Within ML-r2SCAN+rVV10, NaGaTe2 (space group R-3m) is found to have an ω_p of 1.5 eV.
Within ML-r2SCAN+rVV10, CoSi₂ (110) with a Co (0001) overlayer (remark: this method failed a lab check) is found to have an interfacial work of separation of 4.2 J/m2.